a-HfO₂ covered by W₃Be, with 4.5 O/nm² at the interface / ML-r²SCAN (remark: a learned potential made the glass) / unrelaxed work of adhesion 3.24 J m-2
InSiGeB₂S₄ (P2₁/c, no. 14), (111̄) slab / ML-r²SCAN / ionization energy 5.25 eV
CaZrₓSn₁₋ₓO₃ (x = 0.5)/Y₀.₅Bi₀.₅Al₀.₂₅Lu₀.₇₅O₃ heterojunction on LaGa₀.₅Y₀.₅O₃(001) / an ML model of a dielectric-dependent hybrid with spin–orbit coupling (remark: this method failed a lab check) / conduction band lineup (second layer measured from the first layer) -0.75 eV
GaP(100)/TiCo₃ interface / ML-r2SCAN with HSE06 band edges (remark: this method failed a lab check) / Schottky barrier Φn 1.08 eV
SrAgInS₃ (Cmcm, no. 63) / ML-r2SCAN+rVV10 / estimated band-gap energy 0.99 eV
Na₄LaV₄Ga₃O₁₆ (P2₁, no. 4), (001) slab / ML-r²SCAN / surface energy σ 0.84 J m-2
Cs₂PtCl₆(110) (Fm3̄m) grown on MgAl₂O₄(111) (Fd3̄m) / ML-r2SCAN+rVV10 (remark: this method failed a lab check) / work of separation 0.94 J m-2
amorphous 58.4SiO₂-29.2SrO-12.4Al₂O₃ (mol%) / ML-HSE (remark: a learned potential made the glass) / estimated bandgap with tail states 5.46 eV